plutonium indium neptunium bromide (PuIn2NpBr8) (No. 10); ML-r²SCAN+rVV10; electron density of states mass: 14.7 m_e
francium calcium iodide (FrCaI3) (No. 221); ML-r²SCAN+rVV10; electron density of states mass: 0.92 m_e
Li2Mg6ZrAl2S12 (No. 187); ML-r2SCAN meta-GGA; electron density of states mass: 2.12 m_e
H8Se16N21 (P-1); ML-r²SCAN+rVV10; electron density of states mass: 4.9 m_e
C20H20Re2MnN4O2 (No. 2); ML-r²SCAN+rVV10; electron density of states mass: 8.6 m_e
Rb2ZrP2O6 (No. 164); ML-r2SCAN meta-GGA; electron density of states mass: 2.38 m_e
RbSc(SO3)(SO4) (No. 166); ML-r2SCAN meta-GGA; electron density of states mass: 6.1 m_e
CsNa(BF4)2 (R-3); ML-r2SCAN meta-GGA; electron density of states mass: 0.59 m_e
strontium holmium oxide (Sr2Ho2O5) (No. 22); ML-r2SCAN meta-GGA; electron density of states mass: 0.49 m_e
rubidium calcium fluoride (Rb6CaF8) (No. 225); ML-r2SCAN meta-GGA; electron density of states mass: 0.55 m_e
Mn3Cr2Ti(AsO4)6 (P1); ML-r²SCAN+U; electron density of states mass: 3.1 m_e
strontium bismuth sulfide (SrBi2S4) (No. 62); ML-r²SCAN+rVV10; electron density of states mass: 0.76 m_e
barium lanthanum lead oxide (Ba2La4PbO9) (No. 4); ML-r2SCAN meta-GGA; electron density of states mass: 2.04 m_e
PaOI3 (No. 12); ML-r²SCAN+rVV10; electron density of states mass: 20.3 m_e
potassium sodium silver sulfide (K4NaAg3S4) (No. 59); ML-r²SCAN+rVV10; electron density of states mass: 0.41 m_e
thallium silver manganese bromide (TlAgMnBr4) (No. 11); ML-r²SCAN+U+rVV10; electron density of states mass: 0.70 m_e